Surrogate-model predictions for real and hypothetical materials.

With ML-r2SCAN, we obtain for Ti16IrPtAu6 (P4/mmm, tetragonal) an electrical resistivity at 300 K of 34.0 μΩ cm. With ML-r2SCAN+rVV10, we obtain for ordered InSb0.75P0.25 (Pm-3m, cubic) a shear modulus G of 27.8 GPa. With ML-r2SCAN, we obtain for La4AuSi3 (P4/mmm, tetragonal) a plasma frequency ωp of 2.58 eV. With ML-r2SCAN with HSE06 band edges, we obtain for interstitial O in LiYO2 (R-3m, rhombohedral) (in the growth that favours it most) (remark: further charges may be stable) an energy of defect formation with the Fermi level at the gap centre of 1.28 eV. Calculations on the (10-14) surface of AgCo4Ru5 (R-3m, rhombohedral) with ML-r2SCAN yield a work function of 4.61 eV. Calculations on the (010) surface of Rh2OS2 (Cmc21) (from the bulk band edges) with ML-HSE06 yield a valence band maximum below the vacuum level of 6.51 eV. Calculations on the (010) surface of SrMgGe2S4O2 (Cc, monoclinic) (from the bulk band edges) with ML-HSE06 yield a valence band maximum below the vacuum level of 7.17 eV. Calculations on Ca3Zn2Ga4Pd3Pt3 (I-42m, tetragonal) with ML-r2SCAN yield a plasma frequency ωp of 4.21 eV.